Reminder to self: ML-estimated low-frequency dielectric constant of DyZrTaO6 (space group Pnma) = 31.
Reminder to self: ML-estimated low-frequency dielectric constant of Ag24VO41 = 13.